None of the values below was calculated or measured; each is a machine-learned estimate of what the named method would yield. Some random noise has been added.

For the complex formed when the Cu_i defect joins a monovacancy with three Se substituted in its first shell in diamond cubic Si (Fd-3m), the sequential binding energy (energy with which the preformed neutral cluster holds one further neutral interstitial) at the ML-predicted HSE06 level of theory is about 1.9 eV.
System: the complex formed by Sr replacing Si and the Li interstitial (Sr_Si–Li_i) in zinc-blende Si0.5Ge0.5 (chemically ordered alloy); functional: ML-predicted HSE06; pair binding energy (> 0 is attractive) for neutral pair from neutral constituents: 1.7 eV.
With the ML-predicted HSE06 functional, the Eb (neutral defects, isolated defects minus complex) for a Sb–In defect pair (Sb_N–In_B) in c-BN works out to -1.15 eV.
The table lists the ML-predicted HSE06 binding energy (positive if they attract) (between neutral defects) for vanadium replacing W complexed with interstitial S in 2H-tungsten diselenide (P63/mmc) as 0.2 eV.
With the ML-predicted HSE06 functional, the pairing energy (positive if bound) for neutral pair from neutral constituents for a Co substitutional on Ge neighboring a Ni substitutional on Si in zinc-blende Si0.5Ge0.5 (F-43m, alloy with ordered site occupancy) works out to 0.5 eV.
[ML-predicted r2SCAN+rVV10] The relaxed adhesion energy (work per area to split the interface, minimized over which surface keeps the impurity) for a film of copper(001) on TaN-terminated ditantalum nitride (-12-11) with an amount of Mg equivalent to 3/4 ML at the interface (remark: this method has passed no lab check, and failed one on pairs that react) is 2.64 J m⁻².
The ML-predicted r2SCAN functional places the relaxed work of separation (impurity left on the energetically preferred surface) for indium(101) on Al-terminated aluminum diboride (0001) with P impurities at 1.4e14 cm⁻² trapped beneath the film (remark: not checked against measurements) at 0.9 J m⁻².
The ML-predicted r2SCAN+rVV10 number for the relaxed work of separation (impurity left on the energetically preferred surface) of lead(111) on Nb-terminated niobium diboride (0001) with 6.7 atoms/nm² of Ti trapped beneath the film (remark: this method has passed no lab check, and failed one on pairs that react) is 2.7 J m⁻².
We report the ML-predicted r2SCAN segregation energy per dopant atom for a single N atom replacing Si at the junction of triiron silicide and silicon(111) (remark: an idealized interface) as about -1.5 eV.
Question: For the complex formed when one S atom in an interstitial position joins a cluster of one Sb substituted next to a vacancy in diamond-cubic germanium (Fd-3m), what is the interstitial trapping energy (energy before capture minus energy after, neutral charge states throughout) in ML-predicted HSE06? Answer: about 2.6 eV.
ML-predicted HSE06 predicts the capture energy (drop in energy on adding one neutral interstitial to the neutral cluster) for an extra Nb atom between lattice sites attached to a monovacancy with four Zn substituted in its first shell in diamond cubic Si (Fd-3m) to be 2.3 eV.
